Within ML-r²SCAN, La2AsP (space group R-3m) is found to have a second-order elastic constant C44 of 57.3 GPa.